# A fitted model's guesses for known or invented materials (not first-principles results)

Q: What does ML-r2SCAN+D3 give for titanium-silicon-selenium glass (42 at.% Ti, 19 at.% Si and 39 at.% Se) (remark: a learned potential made the glass)?
A: The energy of formation (E_form) is -1.25 eV atom⁻¹.

Task: estimate the ML-r2SCAN+rVV10 result for a neutral S vacancy in RhSbS (P213) (S-rich).
Answer: energy of formation 3.40 eV

Q: What does ML-r2SCAN give for O₄Ti₃ (I4/mmm, #139)?
A: The elastic shear modulus is 110 GPa.

Q: What does an ML model of the study of adsorption in HSE06+D4 (starting from r2SCAN's structures) give for the (211) surface of Zn (Im-3m)?
A: The adsorption energy of hydrogen from HSE06 with the D4 dispersion correction is 0.32 eV.

Task: estimate the ML-r2SCAN result for a (011̄2) slab of Al₃Co₂Os (P3̄m1, #164).
Answer: E_vac − EF 4.87 eV

Q: What does ML-r2SCAN+rVV10 give for C₁₃H₁₃ClN₂Te₂ (P2₁, #4)?
A: The average electron effective mass is 3.9 m₀.

Task: estimate the ML-r2SCAN result for Ag₃Nd₆Rb₃S₁₄ (C2, #5) (absolute temperature 300 K).
Answer: lattice contribution to thermal conductivity in the isotopically pure limit 0.89 W/(m·K)

Q: What does ML-r2SCAN+rVV10 give for a Sn(100) coating on Mg-ended MgB₂(0001) (remark: this method failed a lab check)?
A: The work of interfacial separation per unit area is 1.66 J/m^2.

Task: estimate the ML-r2SCAN result for a (112̄0) slab of Ac₃AsSe₃ (R3c, #161).
Answer: ionization potential (IP) 4.64 eV

Task: estimate the ML-r2SCAN result for La7Zr2Si3Ag2Te3 (C2/m).
Answer: bulk modulus 61 GPa

Task: estimate the ML-r2SCAN+rVV10 result for Zn-Sn-Hf-O glass (cation ratio Zn:Sn:Hf = 59:29:12) (remark: a learned potential made the glass).
Answer: formation energy relative to the pure elements -1.95 eV atom⁻¹

Q: What does ML-r2SCAN give for Mn14InCo2O20 (P-1)?
A: The high-frequency dielectric constant ε∞ is 5.28.

Q: What does ML-r2SCAN give for a (010) slab of GaInSr₂ (P2₁/m, #11)?
A: The E_vac − EF is 2.83 eV.

Q: What does ML-r2SCAN+rVV10 give for I4/mmm Ba3In2O6(001) on Fm-3m Mg2Ge(110) (remark: this method failed a lab check)?
A: The interface separation energy is 1.10 J/m^2.

Task: estimate the ML model of a learned potential result for gallium-silicon-antimony glass (7 at.% Ga, 6 at.% Si and 87 at.% Sb).
Answer: mass density ρm 5.55 g/cc

Task: estimate the ML-HSE06 + spin-orbit coupling result for an InₓGa₁₋ₓAs (x = 0.4375)/AlₓGa₁₋ₓAs (x = 0.375) heterostructure, coherently strained to (001)-oriented InP (remark: this method failed a lab check).
Answer: CBO (Al₀.₃₇₅Ga₀.₆₂₅As relative to In₀.₄₃₇₅Ga₀.₅₆₂₅As) 0.54 eV

Q: What does ML-r2SCAN+rVV10 give for a (130) slab of AsCd₃Se₂ (Cmc2₁, #36)?
A: The E_vac − EF is 5.39 eV.

Task: estimate the ML model of a dielectric-dependent hybrid + spin-orbit coupling result for a β-(AlₓGa₁₋ₓ)₂O₃ (x = 0.75)/β-Ga₂O₃ heterostructure, coherently strained to (001)-oriented β-Al₁.₅In₀.₂₅Ga₀.₂₅O₃ (remark: this method failed a lab check).
Answer: CBO (β-Ga₂O₃ relative to β-Al₁.₅Ga₀.₅O₃) -1.35 eV

Task: estimate the ML-r2SCAN+rVV10 result for a Cr(110) coating on Ni₂Si(210) (remark: this method failed a lab check).
Answer: work of interfacial separation per unit area 4.24 J/m^2

Task: estimate the ML-HSE06 result for interstitial O in Mg2VPt7S7O31 (C2/c) (remark: further charges may be stable).
Answer: acceptor level (-1/0) above Ev 1.14 eV

Q: What does ML-r2SCAN with hybrid band edges give for a GaN channel with an amorphous La₀.₉Be₀.₁O₁.₄₅ dielectric (remark: a learned potential made the glass; this method failed a lab check)?
A: The conduction band offset (CBO, La₀.₉Be₀.₁O₁.₄₅ relative to GaN) is 1.75 eV.

Task: estimate the ML-HSE06 result for amorphous Si42Ti37Ta21 oxide (remark: a learned potential made the glass).
Answer: predicted band gap including tail states 4.50 eV

Task: estimate the ML-r2SCAN+rVV10 result for Ga-In-Ge-O glass (cation ratio Ga:In:Ge = 67:24:9) (remark: a learned potential made the glass).
Answer: material density 5.61 g/cc

Q: What does ML-r2SCAN+rVV10 give for CeS₄SrTl₂ (P2/m, #10)?
A: The mh is 0.66 m₀.

Task: estimate the ML-r2SCAN+rVV10 result for the (110) surface of IrVTe4 (Pmn21).
Answer: γ_surf 0.41 J/m^2

Q: What does ML-r2SCAN give for amorphous Al₂O₃ with a BaLa metal gate (remark: a learned potential made the glass)?
A: The unrelaxed work of separation is 2.50 J/m^2.

Task: estimate the ML-r2SCAN result for Sc and As on each other's sites in Sc7As3 (P63mc) (charge: 0).
Answer: energy required to interchange two atoms on nearby lattice sites 3.56 eV

Task: estimate the ML-r2SCAN+rVV10 with HSE06 band edges result for Sr₄As₂O(001)/FeGa₃(001).
Answer: VBO (Sr₄As₂O relative to FeGa₃) -0.51 eV

Task: estimate the ML-r2SCAN+rVV10 result for a neutral Ag vacancy in Ag2HgGeO2S2 (C2) (Ag-rich).
Answer: energy of formation 0.64 eV

Q: What does ML-r2SCAN give for C-doped hcp-Co at 650 K?
A: The grain-boundary segregation free energy ΔG_seg is -0.55 eV.

Task: estimate the ML model of a dielectric-dependent hybrid + spin-orbit coupling result for BiInO3/AgNbO3 on KTaO3(001) (remark: this method failed a lab check).
Answer: VBO (BiInO₃ relative to AgNbO₃) -0.04 eV

Q: What does an ML model of a dielectric-dependent hybrid + spin-orbit coupling give for KTa0.5Sb0.5O3/CaZr0.75Ti0.25O3 on CaZrO3(001) (remark: this method failed a lab check)?
A: The VBO (KTa₀.₅Sb₀.₅O₃ relative to CaZr₀.₇₅Ti₀.₂₅O₃) is -0.17 eV.